Learned estimates of DFT results for possibly hypothetical materials (not first-principles results):

Compound & Functional & Remark & Result \\
\hline
Mg0.25Zn0.75O/In0.375Al0.625N on ZnO(10−10) & ML-HSE06 + SOC & this method failed a lab check & valence band step from In$_{0.375}$Al$_{0.625}$N to Mg$_{0.25}$Zn$_{0.75}$O -0.13 eV \\
Cd$_{0.5625}$Zn$_{0.4375}$Se/In$_{0.375}$Al$_{0.0625}$Ga$_{0.5625}$As$_{0.625}$P$_{0.375}$ interface on Zn$_{0.625}$Cd$_{0.375}$Se(001) & ML-HSE06 + SOC & this method failed a lab check & valence band step from In$_{0.375}$Al$_{0.0625}$Ga$_{0.5625}$As$_{0.625}$P$_{0.375}$ to Zn$_{0.4375}$Cd$_{0.5625}$Se -0.68 eV \\
In0.125Ga0.875P/Al0.875Ga0.125As0.625P0.375 on ZnS0.75Te0.25(001) & ML-HSE06 + SOC & this method failed a lab check & valence band step from Al$_{0.875}$Ga$_{0.125}$As$_{0.625}$P$_{0.375}$ to In$_{0.125}$Ga$_{0.875}$P 0.20 eV \\
Ga$_{0.625}$Al$_{0.375}$As/AlSb$_{0.4375}$As$_{0.5625}$ interface on AlAs$_{0.875}$Sb$_{0.125}$(001) & ML-HSE06 + SOC & this method failed a lab check & valence band step from AlAs$_{0.5625}$Sb$_{0.4375}$ to Al$_{0.375}$Ga$_{0.625}$As -0.24 eV \\
Ga$_{0.5}$In$_{0.5}$As/AlAs interface on InP(001) & ML-HSE06 + SOC & this method failed a lab check & valence band step from AlAs to In$_{0.5}$Ga$_{0.5}$As 0.40 eV \\
Al$_{0.0625}$Ga$_{0.9375}$As$_{0.625}$P$_{0.375}$/Zn$_{0.875}$Mg$_{0.125}$S$_{0.375}$Se$_{0.5}$Te$_{0.125}$ interface on AlAs$_{0.4375}$P$_{0.5625}$(001) & ML-HSE06 + SOC & this method failed a lab check & valence band step from Zn$_{0.875}$Mg$_{0.125}$S$_{0.375}$Se$_{0.5}$Te$_{0.125}$ to Al$_{0.0625}$Ga$_{0.9375}$As$_{0.625}$P$_{0.375}$ 0.66 eV \\
Ga$_{0.5}$In$_{0.5}$As/Cd$_{0.5}$Zn$_{0.5}$S interface on GaAs(001) & ML-HSE06 + SOC & this method failed a lab check & valence band step from Zn$_{0.5}$Cd$_{0.5}$S to In$_{0.5}$Ga$_{0.5}$As 1.62 eV \\
GaSb$_{0.875}$As$_{0.125}$/Al$_{0.4375}$Ga$_{0.5625}$As$_{0.125}$Sb$_{0.875}$ interface on GaSb(001) & ML-HSE06 + SOC & this method failed a lab check & valence band step from Al$_{0.4375}$Ga$_{0.5625}$As$_{0.125}$Sb$_{0.875}$ to GaAs$_{0.125}$Sb$_{0.875}$ 0.22 eV \\